Surrogate-model predictions

Q: What does estimated r²SCAN+rVV10 give for Fm-3m Pt(100) on Pnma PtSi(011)?
A: The W_sep is 4.1 J m⁻².

Task: estimate the estimated r²SCAN+rVV10 result for a cubic V3Ge(110)/body-centered tetragonal In(101) junction.
Answer: W_sep 2.88 J m⁻²

Task: estimate the estimated r²SCAN+rVV10 result for a rhombohedral Ni3S2(10-11)/cubic TiC(100) junction.
Answer: W_sep 1.44 J m⁻²

Q: What does estimated r²SCAN+rVV10 give for Pnma IrSi(010) on Pnma Ru2Si(001)?
A: The W_sep is 3.8 J m⁻².

Task: estimate the estimated r²SCAN+rVV10 result for a cubic FeCo(110)/hexagonal Mg(10-11) junction.
Answer: W_sep 2.76 J m⁻²

Task: estimate the estimated r²SCAN+rVV10 result for a tetragonal Fe2B(001)/orthorhombic NiGe(001) junction.
Answer: W_sep 3.42 J m⁻²

Q: What does estimated r²SCAN+rVV10 give for a CsCl-type NdHg(111)/orthorhombic ScGe2(010) junction?
A: The W_sep is 2.22 J m⁻².

Task: estimate the estimated r²SCAN+rVV10 result for a cubic Sr3SnO(100)/hexagonal AlN(10-10) junction (remark: this method failed a lab check: work of separation).
Answer: W_sep 1.78 J m⁻²

Q: What does estimated r²SCAN+rVV10 give for P6/mmm SrAg5(10-10) on C2/m Pt3Si(110)?
A: The W_sep is 2.56 J m⁻².

Task: estimate the estimated r²SCAN+rVV10 result for a monoclinic Lu2WO6(101)/orthorhombic BaCeO3(001) junction.
Answer: W_sep 2.12 J m⁻²

Task: estimate the estimated r²SCAN+rVV10 result for an orthorhombic YGe3(010)/pyrite-type RuTe2(100) junction (remark: this method failed a lab check: work of separation).
Answer: W_sep 1.8 J m⁻²

Q: What does estimated r²SCAN+rVV10 give for a cubic ScPt(111)/C15 PrMg2(111) junction?
A: The W_sep is 2.62 J m⁻².

Task: estimate the estimated r²SCAN+rVV10 result for a cubic V3Sn(100)/cubic CaTe(100) junction (remark: this method failed a lab check: work of separation).
Answer: W_sep 0.89 J m⁻²

Task: estimate the estimated r²SCAN+rVV10 result for I4/mmm Pt2Si(112) on C2/m Nb2Se(100).
Answer: W_sep 2.19 J m⁻²

Q: What does estimated r²SCAN+rVV10 give for a tetragonal BaNb7O9(001)/tetragonal AlGaAs2(100) [zincblende (110)] junction (remark: this method failed a lab check: work of separation)?
A: The W_sep is 0.71 J m⁻².

Task: estimate the estimated r²SCAN+rVV10 result for P21/m TaSe3(10-1) on P63/mmc CaIn2P2(0001) (remark: this method failed a lab check: work of separation).
Answer: W_sep 0.78 J m⁻²